compound & symmetry & system & functional & remark & transition level ε(1+/0) measured from the VBM [eV] \\
\hline
triclinic C6H6CdN10O2S & P-1 & indium at the carbon position & ML-r2SCAN with HSE06 band edges & further charges may be stable & 1.60 \\
tetragonal GeCS4 & I-4 & antimony at the germanium position & ML-HSE06 hybrid DFT & further charges may be stable & 1.59 \\
monoclinic magnesium diselenite (MgSe2O5) & C2/c & chlorine at the oxygen position & ML-HSE06 hybrid DFT & further charges may be stable & 2.55 \\
tetragonal copper magnesium gallium selenide CuMg2GaSe4 & I-42m & aluminum at the magnesium position & ML-DD-RSH-CAM & further charges may be stable & 3.07 \\
tetragonal ordered Ti0.75Zr0.25O2 & I-42m & zirconium interstitial & ML-HSE06 hybrid DFT & further charges may be stable & 3.94 \\
tetragonal Hf2TiGeO8 & I-42m & oxygen interstitial & ML-r2SCAN with HSE06 band edges & further charges may be stable & 1.17 \\
CaCoO2 & Cmcm & F on O's site & ML-HSE06 hybrid DFT & further charges may be stable & 2.20 \\
MgSnO3 & R3c & N on Mg's site & ML-r2SCAN with HSE06 band edges & further charges may be stable & 2.96 \\
orthorhombic strontium uranium scandium phosphide Sr3USc2P6 & Cmme & niobium at the uranium position & ML-r2SCAN with HSE06 band edges & further charges may be stable & 0.56 \\
Ba3Nb2O2(TaO4)4 & P-1 & interstitial O & ML-DD-RSH-CAM & further charges may be stable & 2.44 \\
orthorhombic actinium gallium oxide Ac3GaO6 & Cmc21 & zirconium at the actinium position & ML-DD-RSH-CAM & further charges may be stable & 5.83 \\
rhombohedral magnesium monosulfide (MgS) & R3m & strontium at the sulfur position & ML-HSE06 hybrid DFT & further charges may be stable & 3.58 \\